Rough figures, taken from calculations and perturbed at random.

Question: For a Be-on-B substitution complexed with a N vacancy in h-boron nitride, what is the (-/2-) double acceptor level above the valence band in approximate r2SCAN meta-GGA? Answer: 4.68 eV.
Based on approximate HSE06 hybrid DFT, the Eb (EF at the VBM, positive if bound) for a Be-on-B substitution complexed with a Si-on-B substitution in cubic boron arsenide is estimated at about 0.12 eV.
The value we adopt for the approximate HSE06 with spin–orbit coupling band offset VBM(Al₀.₅₆₂₅Ga₀.₄₃₇₅As₀.₃₇₅Sb₀.₆₂₅) − VBM(AlAs₀.₆₈₇₅Sb₀.₃₁₂₅) of the junction between Al₀.₅₆₂₅Ga₀.₄₃₇₅As₀.₃₇₅Sb₀.₆₂₅ and AlAsSb (Sb content 31.25%) (substrate: InP(001)) is 0.52 eV.
Approximate HSE06 hybrid DFT | an O-on-N substitution in beta-silicon nitride (P6₃/m) | metastable donor ionization energy (+/0) | about 1.5 eV
The E_mig within the (0 0 1) plane obtained with approximate HSE06 hybrid DFT for migration of the Hf interstitial in GaN (gallium nitride) (4+ charge state) (remark: In r2SCAN a form with the displaced host atom further from the guest, or the host further rearranged, lies up to 0.2 eV below the lowest compact form) is 1.64 eV.
For the P_Ge substitutional defect with 4 Ti, 1 Ge and 1 Si neighbours in the a-Ti₀.₆₂(Si,Ge)0.38 contact layer on Si₀.₅Ge₀.₅ (site 2 of sample 2), the segregation energy E_seg from the bulk expected from approximate r2SCAN (VASP, relaxed) is -1.79 eV.
For a system consisting of the second structural variant of the Σ3(111) Cu boundary with one O atom in interstitial position 1 per 10-fold supercell, the approximate r2SCAN meta-GGA E_seg per defect is -0.1 eV.
Our approximate r2SCAN meta-GGA estimate of the upper bound for the barrier height of long-range 3-D migration for Ca migration by the interstitial mechanism in Ga2O3 (C2/m, β-phase, charge +2) is 1.36 eV.
We report the approximate r2SCAN (VASP, relaxed, k points: 4) electron barrier height shift for the Ga dopant occupying the Ge position at site 1, next to 5 Ti and 1 Ge, within amorphous Ti₀.₅₀(Si,Ge)0.50 in contact with Si₀.₅Ge₀.₅ (sample 13) as -0.1 eV.
The approximate HSE06 with spin–orbit coupling number for the band offset CBM(In₀.₅Al₀.₃₁₂₅Ga₀.₁₈₇₅As₀.₈₇₅Sb₀.₁₂₅) − CBM(Al₀.₁₂₅Ga₀.₈₇₅As₀.₃₁₂₅Sb₀.₆₈₇₅) of the junction between Al₀.₁₂₅Ga₀.₈₇₅As₀.₃₁₂₅Sb₀.₆₈₇₅ and In₀.₅Al₀.₃₁₂₅Ga₀.₁₈₇₅As₀.₈₇₅Sb₀.₁₂₅ (substrate: InP(110)) is -0.48 eV.
Checked the approximate PBE0 Eb (Nb_Hf⁻ + Oᵢ²⁻ -> (Nb_Hf–Oᵢ)³⁻, positive if bound) for a Nb-on-Hf substitution complexed with an O self-interstitial in monoclinic hafnia (P2₁/c) (remark: the host may rearrange around Nb_Hf–O_i(-3)) and got 0.2 eV.
For the Si-for-Al or Si-for-Ga substitution at the heterointerface of AlAs on (001)-oriented GaAs (1.56×10¹⁴ atoms/cm²), we find the approximate r2SCAN meta-GGA energy difference ΔE (Ga site in the bulk-like region of GaAs minus main interfacial site) to be -0.06 eV.
For a C-on-S substitution complexed with a C-on-S substitution in 2H-tungsten disulfide (P6₃/mmc), the acceptor ionization energy (0/-) at the approximate r2SCAN meta-GGA level of theory is about 0.40 eV.
For the band offset VBM(β-Al₁.₅Ga₀.₅O₃) − VBM(β-Al₁.₂₅Ga₀.₇₅O₃) for the junction between β-(Al₀.₇₅Ga₀.₂₅)₂O₃ and β-(Al₀.₆₂₅Ga₀.₃₇₅)₂O₃ (substrate: β-Al₁.₂₅Ga₀.₇₅O₃(001)) (remark: this method failed a lab check: barrier for holes), the approximate dielectric-dependent hybrid with spin–orbit coupling value is -0.08 eV.
When migration of the Si interstitial in GaAs (gallium arsenide) (2+ charge state) is treated with approximate r2SCAN meta-GGA, the 3D migration barrier is about 0.70 eV.
The approximate HSE06 hybrid DFT data give the acceptor ionization energy (0/-) for a Hf-on-Si substitution complexed with an interstitial F atom in α-quartz silica (remark: the host may rearrange around Hf_Si–F_i(0); Hf_Si–F_i can rearrange into a lower defect) as 2.0 eV.
For reference, the approximate r2SCAN+rVV10 with HSE06 band edges band offset CBM(HfSe₂) − CBM(ZrS₂) for HfSe₂/ZrS₂ bilayer is 0.3 eV.
The Eb (neutral pair from neutral constituents, positive if bound) for a Ga-on-Si substitution complexed with a Ti-on-Si substitution in 4H-silicon carbide, according to approximate HSE06 hybrid DFT, is 0.23 eV.
